Surrogate-model predictions

Formula & System & Method & Binding energy (positive if they attract) (Ti_Hf(-1) + Cu_i(-1) → Ti_Hf–Cu_i(-2)) [eV] \\
\hline
monoclinic HfO2 & Ti on the Hf site paired with a Cu atom at an interstitial site & estimated HSE06 & 0.27 \\